Machine-learning estimates for materials that may not exist (not simulated directly):

Crystal  Space group  Case  Method  Filled surface-state level above E_v [eV]
Li3Na(SO4)2  P-3m1  (0001) surface  ML-r2SCAN  0.159
aluminum vanadate  #63  (001) surface  ML-r2SCAN  0.275
Bi3YS6  R-3  (14-50) surface  ML-r2SCAN+rVV10  0.231
BiCaNO5  #44  (011) surface  ML-r2SCAN  0.258
NdOPZn  #129  (102) surface  ML-r2SCAN  0.199
magnesium hafnate  #62  (100) surface  ML-r2SCAN  0.422
BaCuErS3  #63  (011) surface  ML-r2SCAN  0.58
dipotassium sodium hexafluoroaluminate  #166  (0001) surface  ML-r2SCAN  0.230
AlGaMgS4  #62  (110) surface  ML-r2SCAN  1.17
ZnTe  P63mc  (10-10) surface  ML-r2SCAN+rVV10  0.433
barium hexafluoroiridate(IV)  #137  (101) surface  ML-r2SCAN  0.229
AgMg2InS4  I-42m  (101) surface  ML-r2SCAN+rVV10  0.321